Machine-learning estimates, not calculations

bcc Mo(110)/cubic YH₂(111) stack
functional: ML-estimated r²SCAN+rVV10
ideal work of separation: 2.5 J/m^2

monoclinic TaSe₃(10-2)/α-Pt₂Si(101) stack
functional: ML-estimated r²SCAN+rVV10
ideal work of separation: 1 J/m^2

monoclinic Ni₃Sn₄(20-1)/trigonal La₂O₃(01-11) stack
functional: ML-estimated r²SCAN+rVV10
remark: this method failed a lab check: work of separation
ideal work of separation: 1.4 J/m^2

cubic Mo₃Ge(111)/cubic Co₂MnSi(111) stack
functional: ML-estimated r²SCAN+rVV10
ideal work of separation: 5.3 J/m^2

Ag(111) on Al2O3(01−12) (corundum structure)
functional: ML-estimated r²SCAN+rVV10
remark: this method failed a lab check: a work of adhesion's change between two substrates
ideal work of separation: 0.8 J/m^2

tetragonal Ni₃P(110)/hexagonal AuSn(0001) stack
functional: ML-estimated r²SCAN+rVV10
ideal work of separation: 2.1 J/m^2

I4/mmm In(001) on Pm-3m HoRh(111)
functional: ML-estimated r²SCAN+rVV10
ideal work of separation: 2.7 J/m^2

cubic SiC₂N₄(110)/cubic GaP(110) stack
functional: ML-estimated r²SCAN+rVV10
ideal work of separation: 0.3 J/m^2

V(110) bonded to LiNbO₃(11−20)
functional: ML-estimated r²SCAN+rVV10
remark: this method failed a lab check: a work of adhesion's change between two substrates
ideal work of separation: 3 J/m^2

C15 NdPt₂(111)/cubic CdTe(111)B stack
functional: ML-estimated r²SCAN+rVV10
remark: this method failed a lab check: work of separation
ideal work of separation: 2 J/m^2

rhombohedral Bi₄Se₃(0001)/cubic ScS(100) stack
functional: ML-estimated r²SCAN+rVV10
ideal work of separation: 0.7 J/m^2

Im-3m V(110) on Pnnm RuSb2(110)
functional: ML-estimated r²SCAN+rVV10
remark: this method failed a lab check: work of separation
ideal work of separation: 2.8 J/m^2

Li(110) on O-ended PtCoO2(01−11) (delafossite structure)
functional: ML-estimated r²SCAN+rVV10
remark: this method has passed no lab check, and failed one on pairs that react
ideal work of separation: 3.5 J/m^2

Mg(0001) bonded to Ni₂B(101)
functional: ML-estimated r²SCAN+rVV10
remark: this method has passed no lab check, and failed one on pairs that react
ideal work of separation: 3 J/m^2

β-Lu₂Si₂O₇(110)/orthorhombic RuSb₂(010) stack
functional: ML-estimated r²SCAN+rVV10
ideal work of separation: 0.5 J/m^2

rhombohedral Bi₂Te₃(0001)/orthorhombic LiC(112) stack
functional: ML-estimated r²SCAN+rVV10
ideal work of separation: 0.3 J/m^2

Ce(001) bonded to SnO₂(110)
functional: ML-estimated r²SCAN+rVV10
remark: this method failed a lab check: a work of adhesion's change between two substrates
ideal work of separation: 3.3 J/m^2

tetragonal Ti₅Si₄(001)/cubic Ca₃BiN(110) stack
functional: ML-estimated r²SCAN+rVV10
remark: this method failed a lab check: work of separation
ideal work of separation: 2 J/m^2

hcp Os(0001)/monoclinic MgWO₄(110) stack
functional: ML-estimated r²SCAN+rVV10
remark: this method failed a lab check: work of separation
ideal work of separation: 1.3 J/m^2

hexagonal Co(0001)/α-Pt₂Si(112) stack
functional: ML-estimated r²SCAN+rVV10
ideal work of separation: 3.8 J/m^2

I4/mmm TiAl3(112) on Pm-3m TbHg(110)
functional: ML-estimated r²SCAN+rVV10
ideal work of separation: 2.4 J/m^2

hexagonal BeO(11-20)/orthorhombic CrSBr(001) stack
functional: ML-estimated r²SCAN+rVV10
ideal work of separation: 0.2 J/m^2

cubic Ir(100)/cubic Ta₃Al₂C(100) stack
functional: ML-estimated r²SCAN+rVV10
ideal work of separation: 5.8 J/m^2

P63/mmc Lu(10-11) on Pm-3m TiRu(110)
functional: ML-estimated r²SCAN+rVV10
ideal work of separation: 3.6 J/m^2